compound  functional  remark  result
GaAs/InAs on GaAs(001)  ML-HSE06+SOC  this method failed a lab check  VBO (first layer − the second layer) -0.4 eV
Si0.59Al0.41OxNy glass (N/(N+O) = 0.79)  ML-r²SCAN with HSE06's shift  a learned potential made the glass; this method failed a lab check  predicted Tauc bandgap Eg 4.7 eV